Rough figures, taken from calculations and perturbed at random

Formula  Symmetry  System  Theory  Remark  Result
beta-Ga2O3  C2/m  C on O's site next to Zr on Ga's site  approximate hybrid DFT (HSE06)  C_O–Zr_Ga(+5) has rearranged away from the named sites; C_O–Zr_Ga(+5) may not be converged; C_O–Zr_Ga(+4) has rearranged away from the named sites; C_O–Zr_Ga(+4) may not be converged  transition level ε(5+/4+) measured from the VBM 1.92 eV
GaAs  F-43m  N migration by the interstitial mechanism, zinc-blende, charge -1  approximate DFT (r2SCAN)  -  energy barrier for three-dimensional migration 1.57 eV
HfO2  Pca21  Si on Hf's site next to a vacancy of O  approximate hybrid DFT (HSE06)  -  acceptor ionization energy (0/-) 4.53 eV
HfZrO4  Pc  Ta on Hf's site next to a vacancy of O, an ordered alloy  approximate hybrid DFT (HSE06)  some electrons of Ta_Hf–v_O(-5) may be the host's own; Ta_Hf–v_O(-5) may not be converged  transition level ε(3-/5-) measured down from the CBM -0.09 eV
wurtzite GaN  -  migration of the Sb interstitial, +3 charge state  approximate DFT (r2SCAN)  In r2SCAN another form that isn't compact lies up to 0.1 eV below the one that the barrier counts from  migration barrier within the (0 0 1) plane 2.37 eV
wurtzite ZnO  -  Zn vacancy complexed with a substitutional Mg impurity at the Zn site  approximate hybrid DFT (HSE06)  -  association energy (Mg$_{\mathrm{Zn}}^{×}$ + V$_{\mathrm{Zn}}$′′ ⇌ (Mg$_{\mathrm{Zn}}$–V$_{\mathrm{Zn}}$)′′, energy released on pairing) -0.1 eV
baddeleyite (ZrO$_2$)  -  substitutional Ge impurity at the Zr site complexed with a substitutional Al impurity at the Zr site  approximate hybrid DFT (HSE06)  -  association energy (neutral pair from neutral constituents, energy released on pairing) 0.21 eV
3C-SiC  F$\bar{4}$3m, #216  substitutional B impurity at the C site complexed with a substitutional B impurity at the C site  approximate hybrid DFT (HSE06)  -  transition level ε(+/0) measured from the VBM 0.23 eV
rock-salt ZrN  -  Cr–vacancy pair moving on the Zr sublattice  approximate DFT (r2SCAN)  The lowest form has the vacancy as far from the guest as the definition allows, so they may repel, and be kept together only by the definition  energy barrier for three-dimensional migration 3.7 eV
zinc-blende Si$_{0.5}$Ge$_{0.5}$  F$\bar{4}$3m, #216  silicon–germanium divacancy, ordered mixed crystal  approximate hybrid DFT (HSE06)  v_Ge–v_Si can rearrange into a lower defect  transition level ε(2-/3-) measured from the VBM 0.66 eV
bixbyite Sc$_2$O$_3$  -  migration of the P interstitial, +5 charge state  approximate DFT (r2SCAN)  r2SCAN's barrier changed by -0.66 eV from the smaller supercell to the larger, so it may not be converged in the cell's size  energy barrier for three-dimensional migration 2.67 eV
diamond-cubic Ge  Fd-3m  C on Ge's site next to interstitial O  approximate hybrid DFT (HSE06)  -  association energy (neutral pair from neutral constituents, energy released on pairing) 0.24 eV
anatase TiO$_2$  -  migration of the S interstitial, +2 charge state  approximate DFT (r2SCAN)  -  energy barrier for three-dimensional migration 1.04 eV
α-quartz SiO2  P3221  Ga on Si's site next to interstitial Na  approximate hybrid DFT (HSE06)  the host may rearrange around Ga_Si–Na_i(-2); Ga_Si–Na_i(-2) may not be converged; some electrons of Ga_Si–Na_i(-2) may be the host's own; the host may rearrange around Na_i(-1)  association energy (Ga$_{\mathrm{Si}}$′ + Na$_{\mathrm{i}}$′ ⇌ (Ga$_{\mathrm{Si}}$–Na$_{\mathrm{i}}$)′′, energy released on pairing) 0.55 eV
InGaZnO4  P2/m  Zn on Ga's site next to a vacancy of Ga, an ordered alloy  approximate hybrid DFT (HSE06)  Zn_Ga–v_Ga(+1) can rearrange into a lower defect; the host may rearrange around Zn_Ga–v_Ga(+1); the host may rearrange around v_Ga(0); v_Ga can rearrange into a lower defect  association energy (Zn$_{\mathrm{Ga}}^{•}$ + V$_{\mathrm{Ga}}^{×}$ ⇌ (Zn$_{\mathrm{Ga}}$–V$_{\mathrm{Ga}}$)$^{•}$, energy released on pairing) 1.37 eV
diamond cubic Si  Fd$\bar{3}$m, #227  substitutional Pd dopant  approximate hybrid DFT (HSE06)  -  transition level ε(2+/+) measured from the VBM 0.49 eV
beta-Si$_3$N$_4$  -  N vacancy complexed with a substitutional Ti impurity at the Si site  approximate hybrid DFT (HSE06)  -  association energy (Ti$_{\mathrm{Si}}$′ + V$_{\mathrm{N}}$′′ ⇌ (Ti$_{\mathrm{Si}}$–V$_{\mathrm{N}}$)′′′, energy released on pairing) 1.03 eV
rutile SnO2  P42/mnm  Al on Sn's site next to a vacancy of O  approximate hybrid DFT (HSE06)  -  association energy (Fermi energy at the conduction band edge, energy released on pairing) 0.67 eV
CuAu-type In$_{0.5}$Ga$_{0.5}$As  -  substitutional C impurity at the As site complexed with a substitutional Be impurity at the Ga site, ordered mixed crystal  approximate hybrid DFT (HSE06)  -  association energy (Fermi energy at the conduction band edge, energy released on pairing) -0.61 eV
2H-WS$_2$  -  H interstitial complexed with a substitutional Cl impurity at the S site  approximate hybrid DFT (HSE06)  -  transition level ε(2+/0) measured from the VBM 0.33 eV
sinoite (Si$_2$N$_2$O)  -  H interstitial complexed with the H interstitial  approximate hybrid DFT (HSE06)  -  association energy (neutral pair from neutral constituents, energy released on pairing) 4.36 eV
θ-Al$_2$O$_3$  -  S–vacancy pair moving on the O sublattice, neutral  approximate DFT (r2SCAN)  At the highest saddle the closed shell isn't the lowest electronic state  migration energy along [0 1 0] 3.96 eV
alpha-quartz GeO$_2$  P3$_1$21, #152  substitutional Hf impurity at the Ge site complexed with a substitutional Al impurity at the Ge site  approximate hybrid DFT (HSE06)  -  association energy (Al$_{\mathrm{Ge}}^{×}$ + Hf$_{\mathrm{Ge}}^{×}$ ⇌ (Al$_{\mathrm{Ge}}$–Hf$_{\mathrm{Ge}}$)$^{×}$, energy released on pairing) -0.28 eV
bixbyite In$_2$O$_3$  -  substitutional N impurity at the O site complexed with a substitutional C impurity at the O site  approximate hybrid DFT (HSE06)  C_O–N_O(+5) may not be converged  transition level ε(5+/3+) measured from the VBM 1.31 eV
tetragonal SrTiO$_3$  -  migration of the Ge interstitial, +4 charge state  approximate DFT (r2SCAN)  -  energy barrier for three-dimensional migration 0.38 eV
cubic C  Fd$\bar{3}$m, #227  substitutional S dopant complexed with a substitutional Al dopant  approximate hybrid DFT (HSE06)  -  transition level ε(+/0) measured from the VBM 3.72 eV
AlAs  F-43m  Mn migration by the interstitial mechanism, zinc-blende, charge +2, unpaired electrons: 5  approximate DFT (r2SCAN)  -  energy barrier for three-dimensional migration 0.8 eV
HfSiO4  I41/amd  Al on Si's site next to interstitial H  approximate hybrid DFT (HSE06)  -  transition level ε(0/2-) measured from the VBM 5.09 eV
zinc-blende BN  -  H interstitial complexed with a substitutional Mg impurity at the B site  approximate hybrid DFT (HSE06)  -  association energy (Mg$_{\mathrm{B}}$′ + H$_{\mathrm{i}}^{•}$ ⇌ (Mg$_{\mathrm{B}}$–H$_{\mathrm{i}}$)$^{×}$, energy released on pairing) 1.21 eV
zinc-blende ZnSe  F$\bar{4}$3m, #216  H interstitial complexed with the H interstitial  approximate hybrid DFT (HSE06)  -  association energy (H$_{\mathrm{i}}^{•}$ + H$_{\mathrm{i}}^{•}$ ⇌ (H$_{\mathrm{i}}$–H$_{\mathrm{i}}$)$^{••}$, energy released on pairing) -0.42 eV
bromellite (BeO)  -  substitutional Li impurity at the Be site complexed with a substitutional Li impurity at the Be site  approximate hybrid DFT (HSE06)  -  acceptor ionization energy (0/-) 0.12 eV
zircon-type ZrSiO$_4$  -  S–vacancy pair moving on the O sublattice, neutral  approximate hybrid DFT (HSE06)  At the highest saddle the closed shell isn't the lowest electronic state  energy barrier for three-dimensional migration 4.27 eV